According to ML-r2SCAN+rVV10, Cd5Te4Se (#160) has a highest longitudinal phonon frequency at gamma of 185 cm-1.
At the ML-r²SCAN level, RuMoZr2 (#8) shows a Debye temperature of 360 K.
According to ML-r²SCAN, W5NbTh4 (#123) has an interband ε2 (5 eV) of 13.3.
At the ML-r2SCAN+rVV10 level, In7Ba3GeBr8Cl9 (#166) shows a hole mass (in the ab plane) of 2.18 m_e.
At the ML-r²SCAN level, NiGdP2 (#63) shows a colour CIELAB (L*) of 74.7.
At the ML-r2SCAN with HSE06's shift level, B5H92W3 glass (mass density 3.268 g cm⁻³) (remark: a learned potential made the glass; this method failed a lab check) shows a refractive index at 633 nm of 2.356.
According to ML-r²SCAN, RhAlF6 (#148) has a minimum lattice thermal conductivity of 1.32 W/(m K).
According to ML-r²SCAN, Zn3Rh2Y (#191) has a Poisson ratio of 0.343.